Predictions of a model fitted to DFT (not first-principles results):

[ML-r2SCAN+rVV10] Rb2HfI6 (space group Fm-3m), (110) surface, from the bulk band edges: ionization potential = 6.22 eV
[ML-HSE] Ag2Ca2NiO2S2 (space group I4/mmm, tetragonal), (001) slab, from the bulk band edges: ionization potential = 5.89 eV
[ML-HSE] H2SO4 (sulphuric acid) (space group P21/c, monoclinic), (100) slab, from the bulk band edges: ionization potential = 9.77 eV
[ML-HSE] K5OBr2Cl (space group Immm), (012) surface, from the bulk band edges: ionization potential = 3.11 eV
[ML-HSE] GaFeO3 (space group R32), (10-10) surface, from the bulk band edges: ionization potential = 7.46 eV
[ML-HSE] Ca3HfN6Ti2 (space group C2/m, monoclinic), (40-1) slab, from the bulk band edges: ionization potential = 3.45 eV
[ML-r2SCAN+rVV10] P2SeTe2 (space group R-3m, rhombohedral), (0001) slab, from the bulk band edges: ionization potential = 4.73 eV
[ML-HSE] CrKNaO4 (space group P3m1, trigonal), (11-20) slab, from the bulk band edges: ionization potential = 8.01 eV
[ML-r²SCAN] CsBO2 (space group Pnma), (013) surface, from the bulk band edges: ionization potential = 5.03 eV
[ML-HSE] B4Fe2S10Sr (space group P-1, triclinic), (01-1) slab, from the bulk band edges: ionization potential = 6.41 eV
[ML-r2SCAN+rVV10] BeHg3Te4 (space group Amm2, orthorhombic), (010) slab, from the bulk band edges: ionization potential = 5.07 eV
[ML-HSE] BiIn31O48 (space group R3), (0001) surface, from the bulk band edges: ionization potential = 6.19 eV
[ML-HSE] Ba2Co2O7S7Sn4Sr2 (space group P21, monoclinic), (11-3) slab, from the bulk band edges: ionization potential = 6.06 eV
[ML-HSE] C12H8Br2N2O2 (space group P21/c, monoclinic), (001) slab, from the bulk band edges: ionization potential = 6.28 eV
[ML-HSE] Ba2F12V3 (space group P-1, triclinic), (100) slab, from the bulk band edges: ionization potential = 5.06 eV
[ML-HSE] Ca7N6Ti (space group Ibam, orthorhombic), (130) slab, from the bulk band edges: ionization potential = 2.63 eV